Rb2InP2S7 in C2/m, monoclinic (temperature: 300) was studied in ML-r2SCAN+rVV10, where its r2SCAN-BTE orientationally averaged lattice thermal conductivity at 300 K in the isotopically pure limit equals 0.56 W m-1 K-1. Within ML-r2SCAN+rVV10 with HSE06 band edges, Li2O(111) on a Bi4Si3O12(110) substrate is found to have a valence band offset Ev(film) − Ev(substrate) of 0.78 eV. Within ML-r2SCAN+rVV10, Pb(001) on NbSi2(0001) (remark: this method failed a lab check) is found to have a work of separation (WoS) of 1.49 J/m2. Within ML-DFT (r2SCAN), Sr4Ce3Gd3Be8 in P321, trigonal is found to have an estimated bandgap energy of 0.00 eV. Within an ML model of a dielectric-dependent hybrid + spin-orbit coupling, Ba0.5Sr0.5Sn0.5Ge0.5O3/SrSnO3 on BaZr0.5Ti0.5O3(001) (remark: this method failed a lab check) is found to have a valence band offset Ev(first layer) − Ev(second layer) of 0.52 eV. Within ML-r2SCAN with HSE06 band edges, a S_Ga center in Ac3GaS6 in Cmc2_1, orthorhombic (Δμ at the growth limit of lowest defect ΔHf) (remark: further charges may be stable) is found to have an energy of defect formation with the Fermi level at the gap centre of 1.33 eV. The (01-12) surface plane of RaSnTe2O6 in R-3, rhombohedral was studied in ML-DFT (r2SCAN), where its ionisation energy equals 5.14 eV. SnGeTeSe glass (atomic ratio Sn:Ge:Te:Se = 7:3:8:82) was studied in ML-r2SCAN+rVV10 (remark: a learned potential made the glass), where its mass per unit volume equals 4.51 g/cm³.